Approximate values: calculated results with some random noise added.

Turning to F migration by the vacancy mechanism in SnO2 (P42/mnm, rutile, on O's site, paired with a vacancy of O, charge +3) (remark: The guest and the vacancy have formal charges of one sign, so they may repel, and be kept together only by the definition), the approximate HSE three-dimensional migration energy amounts to 1.67 eV.
Using approximate HSE, we find that the three-dimensional migration energy for S-vacancy-assisted migration of S-site O in zinc-blende ZnS (q=+2) is 2.17 eV.
Estimated three-dimensional migration energy for Ti-vacancy-assisted migration of Ti-site Ga in rock-salt TiC (remark: The search reached its limit of time before it had tried every likely hop, so a lower path is likelier than usual; In r2SCAN the search met a form with two or more host atoms on other elements' sites, 3.9 eV under the path's top; The C atoms round a vacancy of Ti can bond to each other in many ways, of which a search meets only some) (approximate r²SCAN): about 6.95 eV.
When interstitial P diffusion in hexagonal La2O3 (q=+5) (remark: The lowest form's or the saddle's largest moves, in the smaller cell and then in HSE06, add up to over 0.8 Å, so HSE06's value is less sure) is treated with approximate r²SCAN, the barrier to migration along the (0 0 1) plane is 2.7 eV.
Approximate HSE | Al migration by the interstitial mechanism in Si3N4 (P63/m, β-phase, charge +1) | migration energy along [0 0 1] | about 0.51 eV
For a system consisting of interstitial N diffusion in diamond-cubic Si (q=+1) (remark: The lowest form's or the saddle's largest moves, in the smaller cell and then in HSE06, add up to over 0.8 Å, so HSE06's value is less sure), the approximate HSE migration energy along [0 1 1] is about 2.0 eV.
System: interstitial In diffusion in β-Si3N4 (q=+1); functional: approximate r²SCAN; migration energy along [0 0 1]: 0.15 eV.
Within the approximate r²SCAN approximation, the three-dimensional migration energy for interstitial Be diffusion in bixbyite Sc2O3 (q=+2) takes the value 2.13 eV.
The table lists the approximate HSE barrier to migration along the (0 1 0) plane for interstitial H diffusion in ordered ferroelectric HfZrO4 (q=+1) as about 0.70 eV.
With exchange and correlation described by approximate r²SCAN, the three-dimensional migration energy for Si-vacancy-assisted migration of Si-site Ga in diamond-cubic Si (q=0, unpaired electrons: 1) is about 1.24 eV.
